According to ML-r2SCAN meta-GGA, amorphous (HfO2)0.688(SiO2)0.271(Sc2O3)0.042 (remark: a learned potential made the glass) has a total dielectric constant (electronic + ionic) of 13.9.

According to ML-r2SCAN meta-GGA, triclinic Cd3 Na14 O20 Sb4 (space group P1) has a m_e* of 0.39 m_0.

At the ML-r2SCAN meta-GGA level, RbNaTmTaO5 (space group P4/nmm) (remark: without LO-TO splitting) shows a highest phonon wavenumber at q = 0 (without LO–TO splitting) of 838 cm^-1.

At the ML-HSE06 hybrid DFT level, the (110) facet of orthorhombic Ag2 Ge1 P2 Se1 (space group Cmc21) (from the bulk band edges) shows a valence band maximum below the vacuum level of 5.31 eV.

At the ML-r2SCAN meta-GGA level, amorphous SiO2/HfO2 with an oxide layer of 75% Ag and 25% Mo (remark: a learned potential made the glass; this method failed a lab check; the HfO2 is largely crystalline) shows a ΔV_th of -0.859 V.

According to ML-r2SCAN meta-GGA, tetragonal Cu1 Sr5 Zn4 (space group P4/mmm) has a Drude plasma frequency of 4.64 eV.

At the ML-r2SCAN+rVV10 level, monolayer WSSe (S side down) on Nb2CS2 shows an unrelaxed work of separation W_sep of 0.34 J m⁻².

At the ML-r2SCAN meta-GGA level, Y3Pd2Si2 (space group Pbcm) shows a formation energy per atom of -0.96 eV atom⁻¹.